crystal & symmetry & case & theory & remark & result \\
\hline
glassy Te$_{65}$Ge$_{23}$Se$_{7}$Si$_{5}$ & - & - & ML-r2SCAN+rVV10 & a learned potential made the glass & material density 5.15 g/cm³ \\
SrTiO$_{3}$ (strontium titanium oxide) & I4/mcm & neutral O vacancy (VO), oxygen-rich environment & ML-r2SCAN & - & formation enthalpy 5.28 eV \\
LaAl$_{0.75}$Sc$_{0.25}$O$_{3}$–LaScO$_{3}$ heterointerface, (001) orientation, at the in-plane lattice constant of SrTiO$_{3}$ & - & - & an ML model of a dielectric-dependent hybrid + SOC & this method failed a lab check & VBM of LaAl$_{0.75}$Sc$_{0.25}$O$_{3}$ relative to LaScO$_{3}$ -0.09 eV \\
V$_{12}$Sn$_{3}$Sb & Pmmm & (111) surface plane & ML-RPBE & - & RPBE adsorption energy of N -2.55 eV \\
In-doped Au at 700 K & - & - & ML-r2SCAN & - & segregation free energy at grain boundaries (ΔF$_{seg}$) -0.24 eV \\
TiRhB$_{3}$ & Cmcm & - & ML-r2SCAN & - & estimated energy gap 0.00 eV \\
Rb$_{2}$PbZnF$_{6}$ & Fm$\bar{3}$m & neutral Zn vacancy (VZn), zinc-rich environment & ML-r2SCAN & - & formation enthalpy 6.14 eV \\
Y$_{2}$NiRuAl & Imm2 & (010) surface plane & ML-r2SCAN & - & work function 2.63 eV \\
CoGe (cobalt monogermanide) & Pnma & (011) surface plane & ML-r2SCAN & - & work function 4.59 eV \\
Mg2CdSe3 & P63mc & Mg migration by the interstitial mechanism, charge: 1, path: the easiest & ML-HSE06 on a learned potential's paths & - & migration energy ΔE$_{m}$ 0.82 eV \\
Y$_{4}$MnOSe$_{6}$ & P6$_{3}$mc & T = 300 K & ML-r2SCAN & - & isotope-pure lattice thermal conductivity (LTC) 0.64 W m-1 K-1 \\
BeTl$_{10}$Br$_{4}$Cl$_{8}$ & P3$_{2}$21 & - & ML-r2SCAN+rVV10 & - & average electron effective mass 0.72 m₀ \\